Within ML-r2SCAN+rVV10, Ge$_{20}$H$_{25}$NO$_4$ in P1, triclinic is found to have an energy separation to the next conduction band of 0.17 eV.